Estimates for ideal, clean interfaces

ML-predicted r2SCAN+rVV10 predicts that a film of niobium(110) on SrHg(100) has a work of separation per unit area of 2.2 J/m2.

ML-predicted r2SCAN+rVV10 gives a film of YPt3(110) on InGaAs2(112) [zincblende (110)] (remark: this method failed a lab check: work of separation) a work of separation per unit area of 3.04 J/m2.

ML-predicted r2SCAN+rVV10 predicts that a film of tetragonal molybdenum dioxide (001) on Ti3Se4(10-10) has a work of separation per unit area of 2.02 J/m2.

ML-predicted r2SCAN+rVV10 predicts that a film of Zr3AlN(001) on silver sulfate (111) (remark: this method failed a lab check: work of separation) has a work of separation per unit area of 2.39 J/m2.